Predictions of a model fitted to DFT for known or invented materials (not calculations):

ML-r2SCAN+rVV10 with HSE06 band edges gives HfSiO4 (101) (zircon structure) with a Ta (110) overlayer an electron barrier of 2.74 eV.
ML-r2SCAN+rVV10 predicts that monolayer MoSe2 on Ti(0001) has a unrelaxed work of separation of 1.97 J/m².
ML-r2SCAN gives the (110) face of PbSi7O16 (Pmmm, #47) a surface energy of 1.17 J/m2.
an ML model of a dielectric-dependent hybrid + spin-orbit coupling gives YGaO3/BiAl0.25Sc0.75O3 on SrTiO3(001) (remark: this method failed a lab check) a hole barrier from the first layer into the second of -1.13 eV.